Output of a DFT surrogate for real and hypothetical materials (not simulated directly):

We ran ML-DFT (r2SCAN) on MgCo4Ga3 (Pmmm) and found that its Drude plasma frequency is 3.3 eV. When NiRh4Ga5 (#123) is calculated with ML-DFT (r2SCAN), the Drude plasma frequency is 4.6 eV.